Predictions of a model fitted to DFT for materials that may not exist (not calculations):

Calculations on the (120) surface of CdInAlSiAs4 (space group P2221) with ML-r²SCAN yield a VBM depth below vacuum of 5.28 eV.
Calculations on the (112̄2) facet of MgMn₂O₈ (space group No. 164) with ML-r2SCAN+rVV10 yield a VBM depth below vacuum of 8.42 eV.
With ML-r²SCAN, we obtain for the (100) surface of MgZn2MoN4 (space group I-42m) a VBM depth below vacuum of 5.07 eV.
With ML-r²SCAN, we obtain for the (102) surface of Zn3CoSe4 (space group I-42m) a VBM depth below vacuum of 5.73 eV.
With ML-r²SCAN, we obtain for the (010) facet of TiSnF₆ (space group No. 9) a VBM depth below vacuum of 8.12 eV.
Calculations on the (101̄) facet of C₄H₅AgN₄S₂ (space group No. 2) with ML-r²SCAN yield a VBM depth below vacuum of 5.67 eV.
With ML-r2SCAN+rVV10, we obtain for the (130) facet of Hf₃OS₅ (space group No. 8) a VBM depth below vacuum of 6.40 eV.
Calculations on the (210) surface of LiAl5S8 (space group F-43m) with ML-r2SCAN+rVV10 yield a VBM depth below vacuum of 6.26 eV.
With ML-r2SCAN+rVV10, we obtain for the (3-1-21) surface of RbAl2BiS4 (space group R3) a VBM depth below vacuum of 4.72 eV.
With ML-r²SCAN, we obtain for the (102̄) facet of YNb₃O₉ (space group No. 11) a VBM depth below vacuum of 7.30 eV.
Calculations on the (02-21) surface of HfZrNb16Ge6Te32 (space group R3) with ML-r2SCAN+rVV10 yield a VBM depth below vacuum of 4.67 eV.
Calculations on the (111) facet of Ba₆U₄Cu₃O₁₈ (space group No. 63) with ML-r2SCAN+U yield a VBM depth below vacuum of 2.80 eV.
With ML-r2SCAN+rVV10, we obtain for the (100) facet of ordered BeTe₀.₇₅Se₀.₂₅ (space group No. 215) a VBM depth below vacuum of 5.62 eV.
With ML-PBEsol, we obtain for the (101̄1) facet of B₇AsP₆ (space group No. 156) a VBM depth below vacuum of 5.28 eV.
Calculations on the (101̄0) facet of LiBaAs (space group No. 194) with ML-r²SCAN yield a VBM depth below vacuum of 3.09 eV.
Calculations on the (001) surface of Ba3In2As4 (space group C2/c) with ML-r²SCAN yield a VBM depth below vacuum of 3.70 eV.